formula, method, remark, result
junction between In0.625Al0.375As0.625Sb0.375 and In0.5Al0.5As0.625Sb0.375 on InP(001), ML-HSE06 + spin-orbit coupling, this method failed a lab check, conduction band offset (In0.5Al0.5As0.625Sb0.375 relative to In0.625Al0.375As0.625Sb0.375) 0.17 eV
junction between In0.5Ga0.5As0.9375Sb0.0625 and Si0.4375Ge0.46875Sn0.09375 on InP(001), ML-HSE06 + spin-orbit coupling, this method failed a lab check, conduction band offset (Si0.4375Ge0.46875Sn0.09375 relative to In0.5Ga0.5As0.9375Sb0.0625) 0.20 eV
junction between AlAs1−xSbx (x = 0.9375) and InxAl1−xAs (x = 0.25) on InP(001), ML-HSE06 + spin-orbit coupling, this method failed a lab check, conduction band offset (In0.25Al0.75As relative to AlAs0.0625Sb0.9375) -0.10 eV
junction between In0.5625Al0.125Ga0.3125As and In0.5Al0.5As0.5P0.5 on GaAs(110), ML-HSE06 + spin-orbit coupling, this method failed a lab check, conduction band offset (In0.5Al0.5As0.5P0.5 relative to In0.5625Al0.125Ga0.3125As) 0.39 eV
junction between In0.125Al0.8125Ga0.0625N and AlxGa1−xN (x = 0.5) on Al0.125Ga0.875N(0001), ML-HSE06 + spin-orbit coupling, this method failed a lab check, conduction band offset (Al0.5Ga0.5N relative to In0.125Al0.8125Ga0.0625N) 0.03 eV
junction between In0.8125Ga0.1875As0.875Sb0.125 and InxAl1−xSb (x = 0.25) on AlSb(001), ML-HSE06 + spin-orbit coupling, this method failed a lab check, conduction band offset (In0.25Al0.75Sb relative to In0.8125Ga0.1875As0.875Sb0.125) 1.46 eV
junction between HgxCd1−xS (x = 0.1875) and GaAs on In0.6875Ga0.3125P(001), ML-HSE06 + spin-orbit coupling, this method failed a lab check, conduction band offset (GaAs relative to Hg0.1875Cd0.8125S) 0.59 eV
junction between In0.3125Ga0.6875As0.6875P0.3125 and Si1−xGex (x = 0.5) on GaAs(001), ML-HSE06 + spin-orbit coupling, this method failed a lab check, conduction band offset (Si0.5Ge0.5 relative to In0.3125Ga0.6875As0.6875P0.3125) -0.10 eV